Predictions of a model fitted to DFT for known or invented materials (not calculations)

With an ML model of the study of adsorption in HSE06 (starting from r2SCAN's structures), we obtain for the tetragonal Cu4 In1 Pd15 (3 1 0) surface in #123 an O adsorption energy (HSE06) of 1.15 eV.

With ML-r2SCAN, we obtain for orthorhombic Fe1 Pt1 Rh1 in #63 (remark: without LO-TO splitting) a highest phonon wavenumber at q = 0 (without LO–TO splitting) of 242 1/cm.

With ML-r2SCAN, we obtain for tetragonal Bi1 Br2 Ca1 F1 O1 in #129 an estimated Eg of 2.76 eV.

With ML-r2SCAN+rVV10, we obtain for amorphous W69In31 oxide (remark: a learned potential made the glass) a formation energy per atom (E_form) of -2.17 eV atom⁻¹.

Calculations on orthorhombic Ca1 H3 Lu1 O2 Sr1 in #66 with ML-r2SCAN yield a ΔEf of -1.94 eV atom⁻¹.

With ML-r2SCAN, we obtain for amorphous S59Al41 oxynitride with 22% N (remark: a learned potential made the glass) a formation energy per atom (ΔEf) of -2.16 eV atom⁻¹.

Calculations on the point defect Va_{O}⁰ in orthorhombic As1 O20 P7 in #31 (O-rich growth conditions) with ML-r2SCAN yield an energy of formation of 1.44 eV.

Calculations on the point defect O_{N} in tetragonal Li8 N2 Se1 in #109 with ML-r2SCAN with HSE06 band edges (remark: further charges may be stable) yield a (1+/0) defect level above the top of the valence band of 2.95 eV.

Calculations on tetragonal Ge1 In2 S1 in #122 with ML-r2SCAN+rVV10 yield an isotopically pure average lattice thermal conductivity at 300 K (r2SCAN, BTE) of 8.0 W/m·K.

With ML-r2SCAN+rVV10, we obtain for Fm-3m ZrC(100) on Fm-3m MgO(100) (remark: this method failed a lab check) a separation work of 0.77 J/m2.

With ML-r2SCAN, we obtain for rhombohedral Ag2 Ce1 O6 Te1 in #148 an electron band mass of 27.4 m_0.

With ML-HSE06, we obtain for orthorhombic Ag2 Se3 in #71 an estimated Eg of 0.00 eV.

With ML-r2SCAN+rVV10, we obtain for Mg(0001) on TaN-terminated TaN(11−21) (ε-TaN structure) (remark: this method failed a lab check) an ideal work of separation (W_sep) of 1.98 J/m2.

Calculations on the (211) surface of ZrFe4Al in F-43m with ML-r2SCAN yield a surface energy per unit area of 2.21 J/m2.

With ML-HSE06 with spin–orbit coupling, we obtain for the SiGe (Ge content 84.375%)/InGaP (In content 68.75%) heterojunction on a (110) Si0.46875Ge0.53125 substrate (remark: this method failed a lab check) a CBO (In0.6875Ga0.3125P − Si0.15625Ge0.84375) of 0.03 eV.

Calculations on the point defect Va_{Pt}⁰ in tetragonal Fe5 Pt1 Si2 in #140 (Pt-rich growth conditions) with ML-r2SCAN yield an energy of formation of 1.95 eV.

With ML-r2SCAN+rVV10, we obtain for amorphous Al0.68Lu0.17La0.15O1.5 (remark: a learned potential made the glass) an elastic modulus (E) of 119 GPa.

Calculations on GaAs0.9375P0.0625/In0.625Ga0.375P on InAs(001) with ML-HSE06 with spin–orbit coupling (remark: this method failed a lab check) yield a CBO (In0.625Ga0.375P − GaAs0.9375P0.0625) of 0.27 eV.

Calculations on a crystalline Ta3HfN4 electrode on a-HfO2 with ML-r2SCAN (remark: a learned potential made the glass) yield an unrelaxed Wad of 1.23 J/m2.

With ML-r2SCAN+rVV10 with HSE06 band edges, we obtain for a hexagonal BeO(10-10)/hexagonal WTe2(0001) junction a VBO (BeO − WTe2) of -3.56 eV.

With ML-r2SCAN+rVV10, we obtain for NiAl(110) on Ti-ended TiB2(0001) (aluminium diboride structure) (remark: this method failed a lab check) an ideal work of separation (W_sep) of 4.39 J/m2.

With ML-r2SCAN with HSE06 band edges, we obtain for W on Ta's site in GaTaO4 in P2/c (remark: further charges may be stable) a (1+/0) defect level above the top of the valence band of 3.86 eV.

With ML-r2SCAN+rVV10, we obtain for the trigonal ordered MoSe1.5S0.5 (10-10) surface in #156 an E_vac − E_VBM of 5.14 eV.

With ML-r2SCAN+rVV10, we obtain for the monoclinic Pt5Se4(001)/cubic Na2S(110) interface (remark: this method failed a lab check) a separation work of 0.73 J/m2.